Machine-learning estimates, not calculations

At the ML-r²SCAN+rVV10 level, orthorhombic RuSb2(101) grown on cubic CdTe(110) shows a work of separation of 0.9 J m-2.
At the ML-r²SCAN+rVV10 level, tetragonal TaMoN(001) grown on fluorite-type PtIn2(110) shows a work of separation of 1.4 J m-2.
At the ML-r²SCAN+rVV10 level, tetragonal AgYTe2(001) grown on cubic SrSe(100) shows a work of separation of 0.3 J m-2.
At the ML-r²SCAN+rVV10 level, hexagonal Tc(0001) grown on bcc Na(111) shows a work of separation of 1.5 J m-2.